Surrogate-model predictions for real and hypothetical materials.

ML-r2SCAN run on tetragonal Co₄Nb₁₆OsAu₁₉ [I4] finished: density = 14 g/cm³
ML-r²SCAN+rVV10 run on NaBaCd2GeP [P21/m] finished: density = 5.4 g/cm³
ML-r2SCAN run on rhombohedral Fe₅Sn₄Ge₆Pd₈Rh₁₂ [R3̄m] finished: density = 10 g/cm³
ML-r2SCAN run on MgZn2-type YbCd₂ finished: density = 9 g/cm³
ML-r2SCAN run on tetragonal W₂Tc₆ZnSi₁₅ [I4mm] finished: density = 7.7 g/cm³
ML-r²SCAN+rVV10 run on orthorhombic CdSn₂ICl₅ [Pmma] finished: density = 4.1 g/cm³
ML-r²SCAN+rVV10 run on Sr2PtBON [P-6m2] finished: density = 7.0 g/cm³
ML-r2SCAN run on rhombohedral La₂Zn₁₅Al₂ [R3̄m] finished: density = 7.0 g/cm³